- interface between Tm and c-BN(001): ML-r2SCAN energy per unit interface area 0.6 J m⁻²
- interface between NiSb₂ and AlGaSb₂(001): ML-r2SCAN energy per unit interface area 0.7 J m⁻²
- interface between Ta₂AlC and AlGaSb₂(001): ML-r2SCAN energy per unit interface area 1.1 J m⁻²
- NiB on AlGaN2(000-1): ML-r2SCAN energy per unit interface area 1.5 J m⁻²
- interface between Ni₃Sn₄ and c-BN(110): ML-r2SCAN energy per unit interface area 3.7 J m⁻²
- interface between Ta₃Au and InGaP₂(110): ML-r2SCAN energy per unit interface area 0.5 J m⁻²
- interface between GdB₆ and c-BN(110): ML-r2SCAN energy per unit interface area 3.8 J m⁻²
- IrGa on GaN(000-1): ML-r2SCAN energy per unit interface area 1.4 J m⁻²
- interface between Pd₂Ga and AlN(0001̄): ML-r2SCAN energy per unit interface area 2.2 J m⁻²
- W on BAs(001): ML-r2SCAN energy per unit interface area 2.1 J m⁻²
- Ba on β-Ga2O3(100): ML-r2SCAN energy per unit interface area -4.1 J m⁻²
- LaRh2 on InGaAs2(110): ML-r2SCAN energy per unit interface area -0.2 J m⁻²
- interface between YAs and AlGaN₂(101̄0): ML-r2SCAN energy per unit interface area 1.6 J m⁻²
- interface between NbAu₂ and AlGaSb₂(001): ML-r2SCAN energy per unit interface area 0.8 J m⁻²
- interface between LaIr₅ and 4H-SiC(0001): ML-r2SCAN energy per unit interface area 0.1 J m⁻²
- interface between ScPt and ZnO(101̄0): ML-r2SCAN energy per unit interface area -2.8 J m⁻²